Surrogate-model predictions

Calculations on I4/mcm W5Si3(101) on I-42d CuGaTe2(110) with ML-predicted r2SCAN+rVV10 (remark: this method failed a lab check: work of separation) yield a work of separation of 1.89 J/m².

With ML-predicted r2SCAN+rVV10, we obtain for Y(0001) on OsO2(110) (rutile structure) (remark: this method has passed no lab check, and failed one on pairs that react) a work of separation of 5.15 J/m².

Calculations on the Na(110)/SnO2(110) interface with ML-predicted r2SCAN+rVV10 (remark: this method failed a lab check: a work of adhesion's change between two substrates) yield a work of separation of 1.85 J/m².

Calculations on the Au(111)/YB2(10−11) interface with ML-predicted r2SCAN+rVV10 (remark: this method has passed no lab check, and failed one on pairs that react) yield a work of separation of 2.62 J/m².

With ML-predicted r2SCAN+rVV10, we obtain for P4/mbm Nb3B2(100) on I4/mmm TiAl3(112) a work of separation of 3.91 J/m².

With ML-predicted r2SCAN+rVV10, we obtain for a Pt(111)/RbNdSe2(10-14) junction (remark: this method failed a lab check: work of separation) a work of separation of 1.43 J/m².

With ML-predicted r2SCAN+rVV10, we obtain for I4/mcm Pt3Ge(112) on R-3m NaInSe2(10-14) (remark: this method failed a lab check: work of separation) a work of separation of 1.23 J/m².

Calculations on a ZnSiN2(010)/In2O3(100) junction with ML-predicted r2SCAN+rVV10 yield a work of separation of 1.79 J/m².

With ML-predicted r2SCAN+rVV10, we obtain for Fd-3m LuIr2(111) on R-3c NaNO3(0001) (remark: this method failed a lab check: work of separation) a work of separation of 2.07 J/m².

Calculations on I4/mcm Ta2Si(101) on Fm-3m Co2MnSi(211) with ML-predicted r2SCAN+rVV10 yield a work of separation of 4.23 J/m².

Calculations on a TiC(100)/GeSb2Te4(0001) junction with ML-predicted r2SCAN+rVV10 (remark: this method failed a lab check: work of separation) yield a work of separation of 0.45 J/m².

Calculations on an In(110)/SrPd2(111) junction with ML-predicted r2SCAN+rVV10 yield a work of separation of 2.1 J/m².

With ML-predicted r2SCAN+rVV10, we obtain for Fm-3m Co2FeAl(100) on P4/mmm FePt(101) a work of separation of 4.1 J/m².

Calculations on an Au(110)/CuCrO2(1-102) junction with ML-predicted r2SCAN+rVV10 (remark: this method failed a lab check: work of separation) yield a work of separation of 1.31 J/m².

Calculations on I4/mmm SrO2(001) on Cmcm AgCuS(010) with ML-predicted r2SCAN+rVV10 yield a work of separation of 0.27 J/m².

Calculations on a MoP(10-10)/Nb(100) junction with ML-predicted r2SCAN+rVV10 yield a work of separation of 4.72 J/m².